Learned estimates of DFT results for materials that may not exist

We ran ML-r²SCAN+rVV10 on SnSe monolayer on an Ir(100) electrode and found that its unrelaxed interfacial cleavage energy is 2.93 J/m².